Estimates, from a fitted model

For each compound: ML-estimated E_g^dir [electronvolts]; ML-estimated average atomic volume [Å³]; ML-estimated thermal conductivity k [W/(cm K)]; ML-estimated compression modulus [GPa]; ML-estimated hardness [GPa]
Ba0.3Sr0.7HfN2: 1.92 15.37 0.036 139 11
BrGe2H4N2Tl: 3.49 16.46 0.012 21.7 1.6
LiMn0.99Sn0.01O2: 2.44 9.19 0.044 115 6.0
Al2(IO3)3: 4.60 14.33 0.023 34.1 5.3
DyTeI2Cl3: 2.64 35.1 0.0064 16.1 1.0
Sr4Ga2Te2Se5: 1.95 28.8 0.0075 37.7 2.3
H16Sb2GeC6Br2: 4.04 13.14 0.015 9.1 1.3
ZrCs4Se4: 3.25 41.5 0.0052 14.5 0.9
Zn0.94Cd0.06O: 2.84 12.26 0.16 137 4.6
VIrSb (F-43m, #216): 0.79 18.05 0.058 156 5.6
Cu0.8Zn0.2O: 1.93 10.82 0.049 116 4.6
Co(ZnP)3: 1.01 16.36 0.033 88 6.2
SrCu2SiSe4: 2.39 23.1 0.0075 55 2.8
P21/c Ca5CuH7SeN2F: 3.34 13.15 0.020 53 3.9
MgAs2: 1.77 23.9 0.040 41.1 3.4
BaTmTlSe3 (Cmcm, #63): 2.34 29.8 0.008 37.8 1.6
CsH9O5: 6.55 10.25 0.012 15.9 1.0
Re3S7Br7: 1.68 25.8 0.021 17.0 1.7
Nd7Cl9O6: 6.03 19.65 0.026 73 2.4
K2SeSO6: 5.66 16.12 0.011 21.8 1.5
Ga4GeS4: 2.85 21.7 0.026 42.8 3.5
Mg3SbP: 1.99 22.9 0.021 49.2 1.6
ClGe3LiS10Sr4: 3.60 24.2 0.009 42.1 2.6
ZrPCl: 1.85 22.9 0.053 32.0 3.8